In place of calculations or measurements, all entries below give a machine-learned model's estimate of what the named method would yield. Some random noise has been added.

Note on one B atom in an interstitial position trapped by a dopant-vacancy complex of composition Be3V in Si (Fd-3m): interstitial binding energy (relative to the existing neutral cluster and a distant neutral interstitial, positive if bound) with ML-HSE06 is 2.9 eV.
The segregation energy (dopant energy at the best interface site minus that inside the semiconductor) obtained with ML-r2SCAN for substitutional Sb at an interface site in the Pt2Sn3/Si(001) stack (remark: an idealized interface) is about -1.0 eV.
If ML-HSE06 is used for a single B interstitial as a nearest neighbour of H occupying one N site in AlN (P63mc), the resulting pair binding energy (neutral charge states, negative if unbound) is about 2.8 eV.
The ML-HSE06 result for the neutral-pair binding energy of substitutional Mn next to a single Na interstitial in silicon is 1.38 eV.
Our ML-r2SCAN estimate of the bulk-to-interface segregation energy for an interface between YIn and Si(111) containing an interstitial F atom (remark: an idealized interface) is -3.5 eV.
The relaxed work of separation (impurity left on the energetically preferred surface) obtained with ML-r2SCAN for Os(0001) on ZrO2-ended BaZrO3(001) (cubic perovskite structure) with B at 4.7 atoms per nm² where the two meet (remark: not checked against measurements) is 2.5 J/m2.
Within the ML-HSE06 approximation, the defect-pair binding energy for a single Li atom replacing Si with a vacancy on the Ge sublattice as its nearest neighbour in SiGe (remark: all defects neutral) takes the value 2.3 eV.
